Surrogate-model predictions

| formula | symmetry | case | functional | remark | result |
|---|---|---|---|---|---|
| zinc-blende boron nitride | - | Ag-vacancy pair (Ag_B–V_B) | surrogate HSE06 | - | association energy (isolated defects minus complex) for (Ag_B–V_B)′ from Ag_B′ + V_B^{×} 2.57 eV |
| alpha-aluminium oxide | - | Fe-Te pair (Fe_Al–Te_O) | ML-estimated HSE06 | - | association energy (isolated defects minus complex) for (Fe_Al–Te_O)^{×} from Fe_Al^{×} + Te_O^{×} 0.9 eV |
| wurtzite GaN | P63mc | C on N's site next to Y on Ga's site | surrogate HSE06 | shallow levels aren't counted | trap level Et − Ev (0/-) 1.4 eV |
| α-quartz SiO2 | P3221 | C on Si's site next to Lu on Si's site | surrogate HSE06 | shallow levels aren't counted | trap level Et − Ev (0/-) 2.32 eV |
| monoclinic hafnium dioxide | - | C-W pair (C_O–W_Hf) | ML-predicted HSE06 | - | association energy (isolated defects minus complex) for EF = Ev + Eg/2 2.51 eV |
| ordered Hf0.5Zr0.5O2 | Pc | N-Y pair (N_O–Y_Zr), long-range-ordered alloy | ML-predicted HSE06 | - | association energy (isolated defects minus complex) for (N_O–Y_Zr)′′ from N_O′ + Y_Zr′ -0.38 eV |
| ZrSiO4 | I41/amd | Se on O's site next to Y on Si's site | ML-estimated HSE06 | - | association energy (isolated defects minus complex) for (Se_O–Y_Si)^{×} from Se_O^{•} + Y_Si′ 1.16 eV |
| wurtzite BeO | P6₃mc, no. 186 | Ag replacing Be complexed with Fe replacing Be | ML-estimated HSE06 | shallow levels aren't counted | trap level Et − Ev (0/-) 4.23 eV |
| ZB gallium(III) arsenide | - | Zr-F pair (Zr_Ga–F_i) | surrogate HSE06 | - | association energy (isolated defects minus complex) for (Zr_Ga–F_i)^{×} from Zr_Ga^{•} + F_i′ 0.68 eV |
| monoclinic zirconium oxide | P2_1/c | Sc-W pair (Sc_Zr–W_Zr) | surrogate HSE06 | shallow levels aren't counted | trap level Et − Ev (+/0) 3.16 eV |
| cubic scandium(III) oxide | Ia-3 | vacancy-Ni pair (V_Sc–Ni_i) | ML-HSE06 | - | association energy (isolated defects minus complex) for (V_Sc–Ni_i)^{••} from V_Sc^{×} + Ni_i^{••} 2.12 eV |
| bixbyite indium sesquioxide | - | diffusion of In-site Fe via In vacancies, 4- charge state | ML-predicted r2SCAN | - | migration barrier 1.85 eV |
| hexagonal lanthanum(III) oxide | P-3m1 | Sn-vacancy pair (Sn_La–V_La) | surrogate HSE06 | - | association energy (isolated defects minus complex) for (Sn_La–V_La)′′ from Sn_La^{•} + V_La′′′ 0.66 eV |
| quartz-type germanium oxide | - | Be-Cd pair (Be_Ge–Cd_Ge) | ML-predicted HSE06 | - | association energy (isolated defects minus complex) for (Be_Ge–Cd_Ge)′′′ from Be_Ge′ + Cd_Ge′′ -0.56 eV |
| MgO | Fm-3m | Li on Mg's site next to N on O's site | ML-predicted HSE06 | shallow levels aren't counted | trap level Et − Ev (-/2-) 3.29 eV |
| wurtzite AlN | P63mc | I on N's site next to Zr on Al's site | ML-predicted HSE06 | - | association energy (isolated defects minus complex) for (I_N–Zr_Al)^{•} from I_N^{×} + Zr_Al^{•} 1.28 eV |
| carbon | Fd-3m | complex of a substitutional Ge dopant and the vanadium interstitial | ML-estimated HSE06 | - | association energy (isolated defects minus complex) for (Ge_C–vanadium_i)^{•} from Ge_C^{×} + vanadium_i^{•} 0.55 eV |
| 4H-carborundum | - | S-Zn pair (S_C–Zn_C) | ML-predicted HSE06 | - | association energy (isolated defects minus complex) for EF = Ev + Eg/2 1.67 eV |
| cubic BAs | F-43m | Ba on B's site next to Ta on B's site | ML-estimated HSE06 | - | association energy (isolated defects minus complex) for (Ba_B–Ta_B)^{×} from Ba_B′ + Ta_B^{•} 0.74 eV |
| cubic Y2O3 | Ia-3 | Li on Y's site next to P on Y's site | ML-predicted HSE06 | shallow levels aren't counted | trap level Et − Ev (+/0) 1.06 eV |
| α-germanium | - | I-Pt pair (I_Ge–Pt_Ge) | ML-HSE06 | - | association energy (isolated defects minus complex) for (I_Ge–Pt_Ge)^{•} from I_Ge^{••} + Pt_Ge′ 1.79 eV |
| β-Ga2O3 | C2/m | Mo on Ga's site next to Ni on Ga's site | ML-estimated HSE06 | - | association energy (isolated defects minus complex) for (Mo_Ga–Ni_Ga)′ from Mo_Ga^{×} + Ni_Ga′ 0.05 eV |
| fluorite-type calcium difluoride | - | interstitial Au (Au_i) diffusion, 1- charge state | ML-estimated r2SCAN | - | migration barrier 1.19 eV |
| diamond-cubic elemental silicon | - | diffusion of Si-site Sn via Si vacancies, 1+ charge state | ML-HSE06 | - | migration barrier 1.72 eV |